Estimates, from a fitted model

For each compound: ML-estimated elastic constant C33 [gigapascals]; ML-estimated thermal conductivity κ [W m⁻¹ K⁻¹]
CaZn(CO3)2 (space group No. 148) | 119, 3.19
Sr0.2Ba0.8ClF (space group P4/nmm) | 67, 1.49
Al3Ag4P3S14 | 67, 0.72
ScAsO4 (scandium orthoarsenate) | 376, 9.3
VGe2 | 332, 10.2
HfSi3 | 259, 26.0
CaBrCl | 32.7, 1.80
In2GeMo5 (space group No. 140) | 308, 10.4
Mg0.0088Zn0.0352Hf0.044Al0.912N (space group No. 186) | 347, 14.9
ScNiSe2 | 146, 2.60